Estimates, from a fitted model

For each compound: ML-estimated formation enthalpy [eV/atom]; ML-estimated volume per atom [Å³]; ML-estimated bulk modulus [GPa]
V5Ag3 | 0.14 15.2 140
CsTaO3 | -2.87 17.4 65
MnSbAsSe2O9 | -1.35 14.0 52
Fe1.5Ti0.5O3 | -2.13 10.6 190
Ag2.7Na0.3YCl6 [R-3, rhombohedral] | -1.55 25 26
ScN2 | -1.16 10.0 190
Mn2In3Co3Ge2Pt2 | -0.29 15.4 140
SrDy2H8 | -0.63 11.0 65